# Predictions of a model fitted to DFT for known or invented materials (not first-principles results)

ML-r²SCAN+rVV10 run on Ti25As7Se68 glass (remark: a learned potential made the glass) finished: formation energy = -0.79 eV/atom
ML-r²SCAN+rVV10 run on 63ZrO2-37WO3 glass (mol%) (remark: a learned potential made the glass) finished: formation energy = -3.03 eV/atom
ML-r²SCAN+rVV10 run on amorphous Ta54Te29La17 oxide (remark: a learned potential made the glass) finished: formation energy = -2.65 eV/atom
ML-r²SCAN+rVV10 run on Ge14Si65Se21 glass (remark: a learned potential made the glass) finished: formation energy = 0.02 eV/atom
ML-r2SCAN run on Ni68W11Si21 glass (remark: a learned potential made the glass) finished: formation energy = -0.19 eV/atom
ML-r²SCAN+rVV10 run on amorphous Si26Ge16Te58 (remark: a learned potential made the glass) finished: formation energy = 0.05 eV/atom
ML-r²SCAN+rVV10 run on 62ZnO-21WO3-12SiO2-5MgO glass (mol%) (remark: a learned potential made the glass) finished: formation energy = -2.06 eV/atom
ML-r²SCAN+rVV10 run on B0.71Zr0.29O0.658N0.658 glass (remark: a learned potential made the glass) finished: formation energy = -1.93 eV/atom